formula & symmetry & theory & E_form [eV per atom] \\
\hline
BiMgSN & Pca2₁ & ML-r2SCAN & -0.63 \\
Pd(O₂)F₂ & P-1 & ML-r2SCAN+rVV10 & -0.83 \\
TaNb₂Sn & P-4m2 & ML-r2SCAN & -0.10 \\
Ca₃Ag₂Fe & Pnna & ML-r2SCAN & -0.05 \\
Cu2MnTi2O8 & Amm2 & ML-r2SCAN+U & -2.15 \\
LiSb₂(PO₄)₃ & Cc & ML-r2SCAN+rVV10 & -2.13 \\
yttrium aluminum borate & R32 & ML-r2SCAN+rVV10 & -3.14 \\
ScCo₂B₂ & Fddd & ML-r2SCAN & -0.47 \\